Machine-learning estimates, not calculations

According to estimated hybrid DFT (HSE06), the (Ge_B + Li_B) complex in c-BN has a binding energy (> 0 is attractive) for neutral pair from neutral constituents of 5.7 eV.
At the ML-predicted hybrid DFT (HSE06) level, the (Be_Ga + Y_Ga) complex in beta-Ga₂O₃ (space group C2/m) shows a binding energy (> 0 is attractive) for Be_Ga⁻ + Y_Ga⁰ -> (Be_Ga–Y_Ga)⁻ of 0.26 eV.
At the ML-estimated hybrid DFT (HSE06) level, the (O_N + Zr_Al) complex in AlN (remark: shallow levels aren't counted) shows a trap level Et − Ev (2+/+) of 3.62 eV.
At the ML-hybrid DFT (HSE06) level, a vacancy of Si next to interstitial Mn in 3C-SiC (space group F-43m) shows a binding energy (> 0 is attractive) for Fermi level at the conduction band minimum of 3.69 eV.